ML estimates for known or invented materials (not calculations).

Crystal	Space group	Method	Bulk modulus [GPa]
cubic Mo$_{7}$Fe$_{8}$Si$_{8}$	No. 216	ML-r2SCAN	233